Q: What does ML-r²SCAN give for Hf<sub>7</sub>HoPr<sub>2</sub>Si<sub>3</sub> (Pca2<sub>1</sub>, #29)?
A: The formation enthalpy is -0.42 eV per atom.

Q: What does ML-r2SCAN+U give for RhNiMg<sub>2</sub>O<sub>4</sub> (P2/m, #10)?
A: The shear modulus is 95 GPa.

Q: What does ML-r2SCAN+rVV10 give for the HfMo<sub>2</sub>(111)/monoclinic MoO<sub>2</sub>(10-1) interface (remark: this method failed a lab check)?
A: The work of interfacial separation is 3.92 J/m2.

Q: What does ML-r²SCAN give for the NbZn<sub>3</sub>/InGaAs<sub>2</sub>(110) interface?
A: The specific interface energy γ<sub>i</sub> is 0.94 J/m2.